Estimated by a model fitted to DFT

- P63mc CdBr2(0001) on a P63/mmc MoSe2(0001) substrate: ML-estimated r2SCAN+rVV10 work of interfacial separation 0.3 J m-2
- Fm-3m ThGe(100) on Fm-3m LiF(100): ML-estimated r2SCAN+rVV10 (remark: this method failed a lab check: work of separation) work of interfacial separation 0.5 J m-2
- C2/c Nb2O5(100) on a Fm-3m Ba2MgWO6(111) substrate: ML-estimated r2SCAN+rVV10 work of interfacial separation 1.3 J m-2
- Pnma FeB(001) on a R-3m Ti8C5(0001) substrate: ML-estimated r2SCAN+rVV10 work of interfacial separation 4.9 J m-2
- Cmcm Fe3Al2Si4(001) on a P-3m1 ZrTe2(0001) substrate: ML-estimated r2SCAN+rVV10 work of interfacial separation 1.2 J m-2
- Fm-3m Cu(110) on a P4132 Mo3Al2C(110) substrate: ML-estimated r2SCAN+rVV10 work of interfacial separation 3.8 J m-2
- Pm-3m FeCo(110) on an I4/mmm Ba2ZnN2(101) substrate: ML-estimated r2SCAN+rVV10 (remark: this method failed a lab check: work of separation) work of interfacial separation 0.7 J m-2
- Ima2 Ba2In2O5(100) on a Fd-3m ZnCr2O4(100) substrate: ML-estimated r2SCAN+rVV10 work of interfacial separation 3.8 J m-2
- P6/mmm ThNi2(10-10) on a Fm-3m Cu(111) substrate: ML-estimated r2SCAN+rVV10 work of interfacial separation 3.2 J m-2
- Fe(110) in contact with anatase-type TiO2(001): ML-estimated r2SCAN+rVV10 (remark: this method failed a lab check: a work of adhesion's change between two substrates) work of separation (WoS) 1.9 J m-2
- Fm-3m LaTe(100) on an I4/mcm Mo2B(101) substrate: ML-estimated r2SCAN+rVV10 work of interfacial separation 2.3 J m-2
- P-3m1 Ba3MgNb2O9(01-11) on P-4m2 AlInAs2(100) [zincblende (110)]: ML-estimated r2SCAN+rVV10 work of interfacial separation 0.9 J m-2
- Cmcm ZrSi2(010) on Ima2 Sr2In2O5(100): ML-estimated r2SCAN+rVV10 (remark: this method failed a lab check: work of separation) work of interfacial separation 3.4 J m-2
- Fm-3m Cu(110) on a Fm-3m PbF2(110) substrate: ML-estimated r2SCAN+rVV10 (remark: this method failed a lab check: work of separation) work of interfacial separation 0.7 J m-2
- Pm-3m NbO(100) on a Pm-3m RuAl(100) substrate: ML-estimated r2SCAN+rVV10 work of interfacial separation 7.1 J m-2
- P6/mmm ZrB2(10-11) on Fm-3m K2S(110): ML-estimated r2SCAN+rVV10 (remark: this method failed a lab check: work of separation) work of interfacial separation 0.9 J m-2
- Fm-3m HgPo(100) on a P4/nmm BiOI(001) substrate: ML-estimated r2SCAN+rVV10 (remark: this method failed a lab check: work of separation) work of interfacial separation 0.2 J m-2
- Pm-3m NbO(100) on a P4/nmm ZrS(001) substrate: ML-estimated r2SCAN+rVV10 work of interfacial separation 1.6 J m-2
- Fm-3m HoTe(100) on Fm-3m Pb(111): ML-estimated r2SCAN+rVV10 work of interfacial separation 0.8 J m-2
- P63/mmc ZrNi3(10-11) on P63/mmc Ru(10-10): ML-estimated r2SCAN+rVV10 work of interfacial separation 5 J m-2
- I4/m Zr5Te4(110) on a Fm-3m ScSe(100) substrate: ML-estimated r2SCAN+rVV10 work of interfacial separation 0.9 J m-2
- Fm-3m ErSb(100) on a P63/mmc Mg(10-10) substrate: ML-estimated r2SCAN+rVV10 work of interfacial separation 1.1 J m-2
- Pmmn Cu3Al(021) on a P4/mmm BaNb4O6(001) substrate: ML-estimated r2SCAN+rVV10 work of interfacial separation 1.6 J m-2
- I41/amd YSi2(103) on P6/mmm BaAg5(10-10): ML-estimated r2SCAN+rVV10 work of interfacial separation 1.5 J m-2